ML-r2SCAN gives a film of WN on GaAs(001) an interfacial energy of -0.9 J/m².
ML-r2SCAN predicts that a film of La₂Ni₃ on CdZnTe₂(110) has an interfacial energy of -1.3 J/m².
ML-r2SCAN predicts that a film of WIr₃ on 4H-SiC(0001̄) has an interfacial energy of 1.0 J/m².
ML-r2SCAN predicts that a film of VSb₂ on 6H-SiC(0001) has an interfacial energy of 1.6 J/m².
ML-r2SCAN predicts that ScNi2 on GaP(110) has an interfacial energy of 0.0 J/m².
ML-r2SCAN predicts that Hf3Ge2 on α-Ga2O3(0001) has an interfacial energy of -3.5 J/m².
ML-r2SCAN predicts that NiAs on GaN(10-10) has an interfacial energy of 1.6 J/m².
ML-r2SCAN gives a film of Ti₃Rh₅ on CdTe(110) an interfacial energy of 1.0 J/m².
ML-r2SCAN gives a film of LaSn₃ on InGaAs₂(001) an interfacial energy of 0.0 J/m².
ML-r2SCAN gives ZrB12 on ZnSe(001) an interfacial energy of 1.5 J/m².
ML-r2SCAN predicts that WB2 on ZnS(110) has an interfacial energy of 1.7 J/m².
ML-r2SCAN predicts that a film of YZn₃ on Si(111), with Ir segregation has an interfacial energy of -0.1 J/m².